Rough figures, taken from calculations and perturbed at random.

With approximate r2SCAN, the segregation energy relative to bulk germanium for Ge on (001)-oriented Si₀.₂₅Ge₀.₇₅ with Al occupying Ge or Si lattice sites at the interface (0.79 × 10¹⁴ atoms per square centimeter) (remark: the alloy is an ordered stand-in) is about 0.06 eV.
We consider substitutional Sn on the Al, Ga or In site at the In₀.₅Al₀.₅P/In₀.₅Ga₀.₅P(001) heterointerface (0.78 × 10¹⁴ atoms per square centimeter), for which the approximate r2SCAN segregation energy from bulk In₀.₅Al₀.₅P is -0.09 eV.
Property: segregation energy from bulk Al₀.₂₅Ga₀.₇₅As; system: Al- or Ga-site Be at the Al₀.₂₅Ga₀.₇₅As-on-GaAs(001) interface (0.78 × 10¹⁴ atoms per square centimeter); approximate r2SCAN value: -0.1 eV.
For a system consisting of Ga- or In-site B at the In₀.₂₅Ga₀.₇₅As-on-GaAs(001) interface (0.78 × 10¹⁴ atoms per square centimeter), the approximate r2SCAN segregation energy from bulk In₀.₂₅Ga₀.₇₅As is 0.1 eV.
Going by approximate HSE06, the segregation energy relative to bulk germanium for substitutional C on Ge or Si sites at the Si₀.₅Ge₀.₅/Ge(001) interface (1.55 × 10¹⁴ atoms per square centimeter) (remark: the alloy is an ordered stand-in) should be -0.2 eV.
The approximate r2SCAN number for the segregation energy from bulk GaAs of S in place of As at the interface of In0.25Ga0.75As on GaAs(001) (1.56×10¹⁴ per cm²) is -0.1 eV.
Approximate HSE06 predicts the segregation energy relative to bulk germanium for Ge on (001)-oriented Si₀.₂₅Ge₀.₇₅ with Ga occupying Ge or Si lattice sites at the interface (1.59 × 10¹⁴ atoms per square centimeter) (remark: the alloy is an ordered stand-in) to be about 0.07 eV.
